* R3m InSe(0001) on Fm-3m Cs2ZrCl6(100), fit 2: ML-r2SCAN+rVV10 with HSE06 band edges VBM of InSe relative to Cs2ZrCl6 1.3 eV
* TmCrO4Cl (C2/m): ML-r2SCAN+U elastic shear modulus 25 GPa
* monocalcium arsenate (P2_12_12_1): ML-r²SCAN hole effective mass 16 m_e
* ordered Mg0.2Hg0.8Te (I-4m2), interstitial H: an ML model of the study of a defect (r2SCAN+rVV10, against HSE06's band edges) (remark: further charges may be stable) mid-gap defect formation energy in the most favourable chemical-potential limit 1.3 eV
* amorphous (TiO2)0.701(Nb2O5)0.214(La2O3)0.084: ML-r2SCAN+rVV10 (remark: a learned potential made the glass) formation energy E_f -3.2 eV atom⁻¹
* Au3Zn (P6_3/mmc): ML-GGA-PBEsol enthalpy of formation -0.1 eV atom⁻¹
* Tl(0001) on LiF(110) (rock salt structure): ML-r2SCAN+rVV10 with HSE06 band edges n-type Schottky barrier 5.7 eV
* AgZnAlSe3 (Cm): ML-r²SCAN electronic contribution to the dielectric constant from r2SCAN 6.3
* SrCs2Se2 (C2/m): ML-r2SCAN+rVV10 estimated band-gap energy 2.4 eV
* Pt6Zn8Al (R-3), (11-23) surface plane: an ML model of the study of adsorption in HSE06+D4 (starting from r2SCAN's structures) ΔE_ads(CH3) at the HSE06-D4 level 0.5 eV
* LaScO3/NaTaO3 heterojunction, strained to KTa0.25Nb0.75O3 (001): an ML model of a dielectric-dependent hybrid + spin-orbit coupling (remark: this method failed a lab check) CBM of NaTaO3 relative to LaScO3 -2.2 eV
* Hf2Pd2AlSb (I-42d), O dopant on a Sb site: ML-r2SCAN with HSE06 band edges (remark: further charges may be stable) trap level E_t − E_v (0/−) 0.3 eV
* K3Si3N5 (P21): ML-HSE enthalpy of formation -0.8 eV atom⁻¹
* W(110) in contact with Sr-ended SrSnO3(010): ML-r2SCAN+rVV10 (remark: this method failed a lab check) work of separation (WoS) 1.2 J m-2
* LaSe–AlN(0001) interface: ML-r²SCAN interfacial energy 1.7 J m-2
* Re2Be (I4/mmm), (103) surface: ML-RPBE surface energy per unit area 2.7 J m-2